Surrogate-model predictions

ML-r2SCAN+rVV10 predicts that Pbcn Rh2O3(001) on C2/m SrBi2O4(100) has a work of separation of 0.8 J/m².

ML-r2SCAN+rVV10 gives the Cu(111)/BaF$_2$(110) (fluorite type) interface (remark: this method failed a lab check: a work of adhesion's change between two substrates) a work of separation of 0.4 J/m².

ML-r2SCAN+rVV10 predicts that Cu3Au(111) on Si-ended Mo3Si(110) (A15 structure) (remark: this method has passed no lab check, and failed one on pairs that react) has a work of separation of 2.8 J/m².

ML-r2SCAN+rVV10 predicts that the orthorhombic Zr$_2$Se(010)/hexagonal Re(0001) interface has a work of separation of 3.6 J/m².

ML-r2SCAN+rVV10 predicts that the cubic CdSe(110)/cubic K$_2$Se(110) interface has a work of separation of 0.6 J/m².

ML-r2SCAN+rVV10 gives the Sc(0001)/TiO$_2$(110) (brookite structure) interface (remark: this method failed a lab check: a work of adhesion's change between two substrates) a work of separation of 3.6 J/m².

ML-r2SCAN+rVV10 predicts that the hexagonal Hf(10$\bar{1}$1)/tetragonal ZnGeAs$_2$(100) interface (remark: this method failed a lab check: work of separation) has a work of separation of 3 J/m².

ML-r2SCAN+rVV10 predicts that the cubic CoAl(100)/hexagonal Ta$_4$AlC$_3$(0001) interface has a work of separation of 6.6 J/m².